Neither calculated nor measured, every value below is a machine-learned model's estimate of what the named method would find. Some random noise has been added.

For the neutral binding energy (referenced to the two isolated neutral defects, positive if pairing is favoured) for the nearest-neighbour pair of Ni at an interstitial site and an interstitial Ru atom in bixbyite Sc2O3, the ML-estimated HSE06 value is 0.8 eV.
Within ML-estimated HSE06, the pair dissociation energy (energy needed to split the neutral pair into isolated neutral defects) for the first-neighbour pair formed by the Mo monovacancy and a single Si atom replacing Se in monolayer MoSe2 comes to 2.1 eV.
With exchange and correlation described by ML-estimated HSE06, the pair binding energy (neutral charge states, negative if unbound) for the Co_Ca substitutional defect immediately neighbouring one N atom in place of a host F atom in CaF2 is 6.83 eV.
ML-estimated HSE06 puts the binding energy for the nearest-neighbour pair of a single Hf interstitial and one Sc atom in place of a host In atom in bixbyite In2O3 (remark: all defects neutral) at about -0.2 eV.
